Estimates from a network trained on simulations for materials that may not exist

Bi in Ti at 500 K | ML-r²SCAN | free energy of grain boundary segregation: -0.4 eV
Ta$_{16}$AlIn$_3$AuC$_{11}$ [P2, #3] | ML-r²SCAN | formation enthalpy: -0.6 eV/atom
RbAgHfS$_3$ [Cmcm, #63] | ML-HSE06 | ε$_{inf}$: 5.8
4H-SiC/a-AlO$_{1.29}$P$_{0.14}$ interface | ML-r2SCAN with hybrid band edges (remark: a learned potential made the glass; this method failed a lab check) | conduction band offset (barrier for electrons): 1.1 eV
Sr9Lu2ZnSn8O29 [C2/c], (001) surface | ML-r²SCAN | ionization potential: 5.1 eV
LiPdAg$_6$ [Fm$\bar{3}$m, #225], (110) surface | ML-r²SCAN | vacuum work function: 4.1 eV
Ta4Si3O16 [I-43m] | ML-HSE06 | ε$_{inf}$: 3.5
CaWO$_4$(001) with a Pd(111) overlayer | ML-r2SCAN+rVV10 with HSE06 band edges | electron barrier height: 1.8 eV
MgZn$_2$O$_3$ [Cc, #9] | ML-r2SCAN and PBEsol | static k value: 8
orthorhombic RbK2AuO2 [Pnnm, no. 58] | ML-HSE06 | estimated E$_{gap}$: 3.3 eV
Cmcm NiB(110) on Fm-3m ScAs(100) | ML-r2SCAN+rVV10 (remark: this method failed a lab check) | ideal work of separation (W$_{sep}$): 2.0 J/m²
W$_2$B/c-BN(110) Schottky contact | ML-r2SCAN with HSE06 band edges (remark: this method failed a lab check) | electron barrier height: 3.0 eV
In$_x$Ga$_{1-x}$As (x = 0.5)/Al$_x$Ga$_{1-x}$As (x = 0.0625) heterojunction on AlAs$_{0.55}$Sb$_{0.45}$(001) | ML-HSE06 + spin-orbit coupling (remark: this method failed a lab check) | CBO (Al$_{0.0625}$Ga$_{0.9375}$As relative to In$_{0.5}$Ga$_{0.5}$As): 0.2 eV
non-crystalline silicon-arsenic-tellurium-selenium (7 at.% Si, 21 at.% As, 38 at.% Te and 34 at.% Se) | ML-r2SCAN+rVV10 (remark: a learned potential made the glass) | E: 16 GPa
non-crystalline Al$_{31}$Mg$_{6.9}$Si$_{2.9}$O$_{59.2}$ | ML-r²SCAN (remark: a learned potential made the glass) | formation energy: -3.1 eV/atom
Rb$_2$BaBi$_3$O$_9$ [P$\bar{3}$m1, #164], (01$\bar{1}$2) surface | ML-r²SCAN | vacuum work function: 5.4 eV
Y(0001) contact to single-layer arsenene | ML-r2SCAN+rVV10 with HSE06 band edges (remark: this method failed a lab check) | electron barrier height: 1.1 eV
non-crystalline Si$_{21.5}$B$_{10.4}$P$_{2.8}$O$_{65.4}$ | ML-r2SCAN+rVV10 (remark: a learned potential made the glass) | dens.: 2.1 g/cm³
corundum-structured Al$_2$O$_3$(0001) with a Pd(111) overlayer | ML-r2SCAN+rVV10 with HSE06 band edges | electron barrier height: 5.8 eV
non-crystalline Si$_{21.2}$P$_{10.9}$O$_{64.5}$N$_{3.4}$ | ML-r2SCAN+rVV10 (remark: a learned potential made the glass) | dens.: 2.4 g/cm³
Sr$_3$Y$_2$Ge$_3$O$_{12}$ garnet | ML-HSE06 | estimated E$_{gap}$: 5.0 eV
CaCl$_2$(010) (Pnnm) on PbSe(100) (Fm$\bar{3}$m) | ML-r2SCAN+rVV10 with HSE06 band edges | VBO (CaCl$_2$ relative to PbSe): -3.4 eV
non-crystalline Ta$_{19.9}$Sc$_{5.7}$Ti$_{4.1}$Sr$_{1.9}$O$_{68.4}$ | ML-r2SCAN with HSE06's shift (remark: a learned potential made the glass; this method failed a lab check) | estimated optical band gap (Tauc): 4.5 eV
Ni$_3$(AsO$_4$)$_2$ [P2$_1$/c, #14] | ML-r²SCAN | m$_e$*: 0.4 m_e
Pm-3m RuAl(100) on R-3m RbDyO2(0001) | ML-r2SCAN+rVV10 with HSE06 band edges (remark: this method failed a lab check; 4f levels left out) | electron barrier height: 4.4 eV
non-crystalline Ga$_{25.4}$Al$_{12.5}$Ti$_{3.8}$O$_{46.1}$N$_{12.2}$ | ML-r²SCAN (remark: a learned potential made the glass) | formation energy: -2.2 eV/atom
MgTe [P6$_3$mc, #186], Te$_{i}$ | ML-r2SCAN+rVV10 with HSE06 band edges (remark: further charges may be stable) | E(+/0) - E$_{VBM}$: 0.6 eV
Y$_2$O$_2$Se [I4/mmm, #139], V$_{O}$ (q = 0), O-rich regime | ML-r²SCAN | ΔE$_f$: 6.7 eV
RbBrO$_3$ [R3m, #160] | ML-r²SCAN | static k value: 5.7
CaTaN2 [P63/mmc] | ML-r²SCAN | bulk resistivity at room temperature: 79 μΩ cm
LaIr5 on BAs(110) | ML-r2SCAN with HSE06 band edges (remark: this method failed a lab check) | electron barrier height: 1.5 eV
SrMgZnF$_6$ [P$\bar{3}$1c, #163], H$_{i}$, at the allowed chemical potentials that minimize its formation energy | ML-r2SCAN with HSE06 band edges (remark: further charges may be stable) | E$_{form}$ (E$_F$ at midgap): 1.0 eV